Compound & Symmetry & Theory & Remark & Result \\
\hline
bilayer PdSeI$_{2}$ & - & ML-r²SCAN+rVV10 & this method failed a lab check & energy per unit area required to separate the layers 0.291 J/m² \\
Be contact on InGaAs$_{2}$(110) & - & ML-r²SCAN & - & interface energy E$_{int}$ 1.65 J/m² \\
HfS$_{2}$ monolayer/Re(0001) & - & ML-r²SCAN+rVV10 & - & ideal work of separation (unrelaxed) 1.43 J/m² \\
ordered Ba$_{0.8}$Ca$_{0.2}$ & C2/m & ML-r²SCAN & - & plasma frequency 1.40 eV \\
Y$_{6}$Mg$_{30}$Zn$_{15}$Ga$_{2}$Rh$_{4}$ & R$\bar{3}$m & ML-r²SCAN & - & estimated bandgap 0.00 eV \\
Ba10Ca2Al3P3N3 & R-3m & ML-HSE06 & - & estimated bandgap 0.00 eV \\
Mg2ScAl2Ge & Im-3 & ML-r²SCAN & - & electron-phonon resistivity at 300 K 20.2 μΩ cm \\
La(111)/MgF$_{2}$(110) (rutile type) & - & ML-r²SCAN+rVV10 & this method failed a lab check & reversible work per unit area to separate the interface into two free surfaces 0.85 J/m² \\